However they are worded, all statements below give machine-learned estimates of the named method's results, not calculations or measurements. Some random noise has been added.

We report the surrogate HSE06 defect-pair binding energy for anatase TiO2 in which a vacancy left by a missing Ti atom has captured the Ti_i defect (remark: all defects neutral) as 9.4 eV.
Within surrogate r2SCAN, the interfacial work of separation (both surfaces relaxed, impurity retained by the one that binds it more strongly) for a layer of Y(0001) on a substrate of YF3(010) (β-YF3 structure) with 0.60 ML of C sandwiched between them (remark: not checked against measurements) comes to 0.7 J/m2.
The neutral-pair binding energy that surrogate HSE06 assigns to a pair of adjacent defects in SiGe (F-43m) comprising substitutional Pt on the Si site and an interstitial Hf atom is about 1.9 eV.
The table lists the surrogate HSE06 neutral-pair binding energy for GaSb containing the Ga vacancy and Sr substituting for Ga as nearest neighbours as about 1.5 eV.
